Estimates for ideal, clean interfaces

| Crystal | Theory | Remark | Work of separation [J m-2] |
|---|---|---|---|
| Im-3m Na(110) on P4/nmm PrOCl(001) | surrogate r²SCAN+rVV10 | this method failed a lab check: work of separation | 0.24 |
| Pm-3m LaMg(110) on P4/mmm NbIr(110) | surrogate r²SCAN+rVV10 | - | 2.98 |
| Pt2B(0001) (P6_3/mmc)/TiRu(110) (Pm-3m) stack | surrogate r²SCAN+rVV10 | - | 4.71 |
| AgMg(110)–rutile-structured RuO2(100) interface | surrogate r²SCAN+rVV10 | this method has passed no lab check, and failed one on pairs that react | 2.55 |